Surrogate-model predictions

rhombohedral lanthanum aluminium oxide, B_{Al}-Li_{Al} pair by surrogate HSE06 hybrid DFT => binding energy of the complex for Fermi level at the conduction band minimum (positive if bound) 0.2 eV
ZB indium monophosphide, F_{P}-W_{In} pair by surrogate HSE06 hybrid DFT => binding energy of the complex for F_{P}• + W_{In}• -> (F_{P}-W_{In})•• (positive if bound) 0.7 eV